Surrogate-model predictions

| compound | symmetry | system | method | result |
|---|---|---|---|---|
| wurtzite GaN | P63mc, #186 | Na(i)–Zr(Ga) pair | ML-HSE06 | pair binding energy for n-type limit, E_F = E_c (energy released on pairing) -0.36 eV |
| c-In2O3 | - | Ti(In)–Ca(In) pair | estimated HSE06 | pair binding energy for (Ca(In)-Ti(In))× from Ca(In)′ + Ti(In)• (energy released on pairing) 0.57 eV |
| diamond cubic Si | Fd-3m, #227 | N(i)–Pt(Si) pair | ML-HSE06 | pair binding energy for E_F = E_v + E_g/2 (energy released on pairing) 1.47 eV |
| θ-Al2O3 | - | C(i)–B(Al) pair | ML-predicted HSE06 | pair binding energy for n-type limit, E_F = E_c (energy released on pairing) 1.13 eV |
| sphalerite ZnTe | - | vanadium interstitial neighboring Ge at the Zn position | ML-HSE06 | pair binding energy for (Ge(Zn)-vanadium(i))× from Ge(Zn)× + vanadium(i)× (energy released on pairing) 0.48 eV |
| zinc-blende ZnS | F-43m, #216 | Cr(i)–Ca(Zn) pair | ML-HSE06 | pair binding energy for E_F = E_v + E_g/2 (energy released on pairing) 0.2 eV |
| diamond-cubic Ge | - | H(i)–Fe(i) pair | ML-predicted HSE06 | pair binding energy for (Fe(i)-H(i))× from Fe(i)• + H(i)′ (energy released on pairing) 1.2 eV |
| zinc-blende SiGe | - | Sn(Ge)–F(Ge) pair, an ordered alloy | ML-HSE06 | pair binding energy for neutral pair from neutral constituents (energy released on pairing) 0.49 eV |
| BN | F-43m | Na on B's site next to O on N's site | surrogate HSE06 | pair binding energy for neutral pair from neutral constituents (energy released on pairing) 6.88 eV |
| zinc-blende InP | F-43m, #216 | F(i)–Al(In) pair | ML-predicted HSE06 | pair binding energy for E_F = E_v + E_g/2 (energy released on pairing) 0.19 eV |
| monoclinic HfO2 | - | N(i)–Li(i) pair | estimated HSE06 | pair binding energy for neutral pair from neutral constituents (energy released on pairing) 3.49 eV |
| C | Fd-3m, #227 | Fe(i)–As(C) pair | estimated HSE06 | pair binding energy for (As(C)-Fe(i))× from As(C)• + Fe(i)′ (energy released on pairing) 2.41 eV |
| cubic Y2O3 | Ia-3 | P on O's site next to interstitial Li | estimated HSE06 | pair binding energy for neutral pair from neutral constituents (energy released on pairing) 3.22 eV |
| monoclinic ZrO2 | - | Fe(Zr)–B(Zr) pair | ML-HSE06 | pair binding energy for (B(Zr)-Fe(Zr))• from B(Zr)× + Fe(Zr)• (energy released on pairing) 0.62 eV |
| alpha-quartz SiO2 | - | Ga(Si)–Cu(Si) pair | ML-HSE06 | pair binding energy for neutral pair from neutral constituents (energy released on pairing) 1.11 eV |
| 2H-WSe2 | - | Na(i)–Va(W) pair | ML-predicted HSE06 | pair binding energy for (Va(W)-Na(i))′ from Va(W)′′ + Na(i)• (energy released on pairing) 1.16 eV |
| cubic CdTe | - | F(i)–I(Te) pair | ML-estimated HSE06 | pair binding energy for neutral pair from neutral constituents (energy released on pairing) 1.81 eV |
| zinc-blende AlAs | F-43m, #216 | vanadium interstitial neighboring a Be interstitial | ML-predicted HSE06 | pair binding energy for (Be(i)-vanadium(i))••• from Be(i)•• + vanadium(i)• (energy released on pairing) -0.4 eV |
| ceria (CeO2) | - | Si(Ce)–C(Ce) pair | surrogate HSE06 | pair binding energy for (C(Ce)-Si(Ce))• from C(Ce)• + Si(Ce)× (energy released on pairing) 0.99 eV |
| rhombohedral LaAlO3 | R-3c, #167 | Sb(Al)–Cl(O) pair | ML-predicted HSE06 | pair binding energy for neutral pair from neutral constituents (energy released on pairing) 0.32 eV |
| cubic GaP | - | Ni(i)–K(i) pair | estimated HSE06 | pair binding energy for (K(i)-Ni(i))• from K(i)• + Ni(i)× (energy released on pairing) 0.12 eV |
| zinc-blende GaAs | F-43m | La on Ga's site next to Ta on Ga's site | ML-estimated HSE06 | pair binding energy for neutral pair from neutral constituents (energy released on pairing) 0.14 eV |
| beta-Si3N4 | - | Nb(Si)–Hf(Si) pair | estimated HSE06 | pair binding energy for neutral pair from neutral constituents (energy released on pairing) 0.4 eV |
| beta-Ga2O3 | C2/m | Se on O's site next to Zr on Ga's site | ML-estimated HSE06 | pair binding energy for E_F = E_v + E_g/2 (energy released on pairing) -0.38 eV |